Estimated by a model fitted to DFT

Within ML-HSE06, Se on S's site next to interstitial Be in 2H-MoS2 in P63/mmc is found to have a binding energy E_b (positive means attraction) for Se_S⁰ + Be_i²⁺ ⇌ (Se_S-Be_i)²⁺ of -0.05 eV.

Ca incorporated on the Sn sublattice next to Nb incorporated on the Sn sublattice in cassiterite (tin dioxide) was studied in ML-estimated HSE06, where its binding energy E_b (positive means attraction) for Ca_Sn⁰ + Nb_Sn⁺ ⇌ (Ca_Sn-Nb_Sn)⁺ equals 0.64 eV.

C migration by the vacancy mechanism in GeO2 in P3121 (α-quartz, on O's site, paired with a vacancy of O, charge +2) was studied in surrogate r2SCAN, where its migration barrier equals 2.86 eV.

Within ML-HSE06, F incorporated on the As sublattice next to interstitial As in CuAu-I ordered As2GaIn (an ordered alloy) (remark: shallow levels aren't counted) is found to have a (+/0) thermodynamic transition level above the valence band edge of 0.58 eV.

Within ML-predicted HSE06, Sr incorporated on the Zr sublattice next to the Be interstitial in baddeleyite (zirconia) is found to have a binding energy E_b (positive means attraction) for Sr_Zr²⁻ + Be_i⁰ ⇌ (Sr_Zr-Be_i)²⁻ of 0.36 eV.

As incorporated on the O sublattice next to Nb incorporated on the Hf sublattice in monoclinic hafnium oxide was studied in ML-predicted HSE06, where its binding energy E_b (positive means attraction) for As_O⁻ + Nb_Hf⁺ ⇌ (As_O-Nb_Hf)⁰ equals 0.94 eV.

Within surrogate HSE06, C on P's site next to Na on In's site in zinc-blende InP in F-43m (remark: shallow levels aren't counted) is found to have a (3+/+) thermodynamic transition level below the conduction band edge of 1.33 eV.

Within ML-HSE06, Cl incorporated on the N sublattice next to Ga incorporated on the Al sublattice in wurtzite aluminum nitride in P63mc is found to have a binding energy E_b (positive means attraction) for neutral pair from neutral constituents of 0.67 eV.

Within ML-predicted HSE06, Al incorporated on the W sublattice next to the Be interstitial in 2H-tungsten diselenide in P63/mmc is found to have a binding energy E_b (positive means attraction) for neutral pair from neutral constituents of 3.48 eV.

Within ML-predicted HSE06, Ca on B's site next to Si on N's site in BN in F-43m (remark: shallow levels aren't counted) is found to have a (-/2-) thermodynamic transition level above the valence band edge of 3.75 eV.

N on O's site next to Sr on Si's site in alpha-quartz SiO2 in P3221 was studied in estimated HSE06, where its binding energy E_b (positive means attraction) for N_O⁰ + Sr_Si⁰ ⇌ (N_O-Sr_Si)⁰ equals 2.66 eV.

The N–vacancy pair moving on the Si sublattice in 3C-silicon carbide in F-43m (q = +1) was studied in estimated r2SCAN, where its migration barrier equals 6.09 eV.

Mo on C's site next to N on C's site in C in Fd-3m was studied in estimated HSE06, where its binding energy E_b (positive means attraction) for Mo_C²⁺ + N_C⁺ ⇌ (Mo_C-N_C)³⁺ equals -1.03 eV.

Mo migration by the interstitial mechanism in Ge in Fd-3m (diamond-cubic, charge +2) was studied in estimated HSE06, where its migration barrier equals 1.12 eV.

La migration by the vacancy mechanism in BAs in F-43m (zinc-blende, on B's site, paired with a vacancy of B, charge +3) was studied in estimated r2SCAN, where its migration barrier equals 4.02 eV.

Within ML-HSE06, C incorporated on the Al sublattice next to Li incorporated on the Al sublattice in α-alumina in R-3c (remark: shallow levels aren't counted) is found to have a (3-/5-) thermodynamic transition level above the valence band edge of 6.78 eV.